Q: What does ML-r2SCAN give for a-YLaTaON (17.2 at.% Y, 10.5 at.% La, 9.7 at.% Ta, 55.6 at.% O and 6.9 at.% N) (remark: a learned potential made the glass)?
A: The predicted band gap Eg including band-tail states is 3.4 eV.

Task: estimate the ML-r2SCAN result for a-AlSiON (20.2 at.% Al, 17.9 at.% Si, 53.2 at.% O and 8.7 at.% N) (remark: a learned potential made the glass).
Answer: predicted band gap Eg including band-tail states 3.7 eV

Task: estimate the ML-HSE06 result for a-Te-Se-Sc-Y (33 at.% Se, 17 at.% Sc and 6 at.% Y, balance Te) (remark: a learned potential made the glass).
Answer: predicted electronic gap not counting tail states 1.7 eV

Task: estimate the ML-r2SCAN+D3 result for a-Ge-S-Se (38 at.% S and 14 at.% Se, balance Ge) (remark: a learned potential made the glass).
Answer: predicted electronic gap not counting tail states 1.7 eV

Task: estimate the ML-r2SCAN+D3 result for a-As-Se-Ge (45 at.% Se and 8 at.% Ge, balance As) (remark: a learned potential made the glass).
Answer: predicted electronic gap not counting tail states 1.6 eV

Q: What does ML-r2SCAN+D3 give for a-Te-Sb (5 at.% Sb, balance Te) (remark: a learned potential made the glass)?
A: The predicted electronic gap not counting tail states is 0.9 eV.

Task: estimate the ML-r2SCAN+D3 result for a-Ge-Se-S-Sb-Al (29 at.% Se, 13 at.% S, 10 at.% Sb and 6 at.% Al, balance Ge) (remark: a learned potential made the glass).
Answer: predicted electronic gap not counting tail states 1.4 eV

Task: estimate the ML-HSE06 result for a-Te-Ge-Se (40 at.% Ge and 11 at.% Se, balance Te) (remark: a learned potential made the glass).
Answer: predicted electronic gap not counting tail states 1.3 eV

Q: What does ML-r2SCAN+D3 give for a-Te-Ge-Ga (27 at.% Ge and 3 at.% Ga, balance Te) (remark: a learned potential made the glass)?
A: The predicted electronic gap not counting tail states is 0.9 eV.

Task: estimate the ML-r2SCAN result for amorphous Si88Ta12 oxynitride with 5% N (remark: a learned potential made the glass).
Answer: predicted band gap Eg including band-tail states 3.4 eV

Task: estimate the ML-r2SCAN+D3 result for a-Te-Ge-Se-As (23 at.% Ge, 17 at.% Se and 8 at.% As, balance Te) (remark: a learned potential made the glass).
Answer: predicted electronic gap not counting tail states 1.1 eV

Task: estimate the ML-r2SCAN result for a-MgSiTiON (23.8 at.% Mg, 17.3 at.% Si, 2.2 at.% Ti, 44.2 at.% O and 12.5 at.% N) (remark: a learned potential made the glass).
Answer: predicted band gap Eg including band-tail states 2.9 eV

Q: What does ML-r2SCAN+D3 give for a-Se-S-Ge-Te (28 at.% S, 20 at.% Ge and 18 at.% Te, balance Se) (remark: a learned potential made the glass)?
A: The predicted electronic gap not counting tail states is 1.6 eV.

Q: What does ML-r2SCAN give for amorphous silicon zirconium tantalum oxide (Si₀.₆₂Zr₀.₂₃Ta₀.₁₅O₂.₀₇₅) (remark: a learned potential made the glass)?
A: The predicted band gap Eg including band-tail states is 4.1 eV.

Q: What does ML-HSE06 give for amorphous Sb84Al12Mg4 oxynitride with 33% N (remark: a learned potential made the glass)?
A: The predicted band gap Eg including band-tail states is 2.6 eV.

Task: estimate the ML-r2SCAN+D3 result for a-Se-Te-Sb (26 at.% Te and 25 at.% Sb, balance Se) (remark: a learned potential made the glass).
Answer: predicted electronic gap not counting tail states 1.0 eV